Machine-learning estimates for possibly hypothetical materials:

Q: What does ML-r²SCAN give for the La2SiTe(001) surface [I4_1/amd, #141]?
A: The E_vac − E_F is 3.57 eV.

Q: What does ML-r²SCAN give for the (103) face of strontium niobium nitride (Sr3Nb2N6) [I4/mmm, #139]?
A: The E_vac − E_F is 2.92 eV.

Task: estimate the ML-r2SCAN+rVV10 result for the (111) face of Er2Ca intermetallic [Fd-3m, #227].
Answer: E_vac − E_F 3.21 eV

Task: estimate the ML-r²SCAN result for the (111) face of Mn3Al12W2 intermetallic [Cmcm, #63].
Answer: E_vac − E_F 4.24 eV

Task: estimate the ML-r2SCAN+rVV10 result for the (10-1) face of Rh2Pd3Bi4 intermetallic [P2_1/m, #11].
Answer: E_vac − E_F 4.26 eV

Task: estimate the ML-r²SCAN result for the (110) surface of Sc2Zn3 [I4/mmm].
Answer: E_vac − E_F 3.96 eV

Q: What does ML-r²SCAN give for the La2Ni2GeP(11-24) surface [P-6m2, #187]?
A: The E_vac − E_F is 3.27 eV.

Task: estimate the ML-r²SCAN result for the CuPo2(010) surface [Pnnm, #58].
Answer: E_vac − E_F 4.59 eV

Q: What does ML-r2SCAN+rVV10 give for the (20-1) face of Ba3SrNi intermetallic [Cc, #9]?
A: The E_vac − E_F is 2.51 eV.

Task: estimate the ML-r²SCAN result for the (110) surface of LiSrO [P4/nmm].
Answer: E_vac − E_F 2.10 eV

Q: What does ML-GGA-PBEsol give for the (010) face of YZn intermetallic [Pmm2, #25]?
A: The E_vac − E_F is 3.30 eV.

Task: estimate the ML-GGA-PBEsol result for the Ce2MgAlAgPd(10-10) surface [R3, #146].
Answer: E_vac − E_F 2.93 eV